Surrogate-model predictions

compound & theory & remark & interfacial work of separation [J/m^2] \\
\hline
Ag(110)/Ta(100) & estimated r2SCAN+rVV10 & - & 3.24 \\
P63/mmc Os(10-11) on Pm-3m ErMg(110) & estimated r2SCAN+rVV10 & - & 4.18 \\
Zr(0001) on YVO4(110) (zircon structure) & estimated r2SCAN+rVV10 & this method failed a lab check: a work of adhesion's change between two substrates & 2.28 \\
Al(001) on NiGe(111) (MnP structure) & estimated r2SCAN+rVV10 & this method has passed no lab check, and failed one on pairs that react & 2.14 \\